| crystal | space group | functional | static dielectric constant |
|---|---|---|---|
| Ba2Fe2S5 | P1 | ML-r2SCAN and r2SCAN+rVV10 | 16 |